Neural-network predictions for possibly hypothetical materials (not first-principles results):

According to ML-HSE06+SOC, a ZnSe/Al$_{0.4375}$Ga$_{0.5625}$As heterostructure, strained to GaAs (001) (remark: this method failed a lab check) has a CBM of Al$_{0.4375}$Ga$_{0.5625}$As relative to ZnSe of 0.3 eV.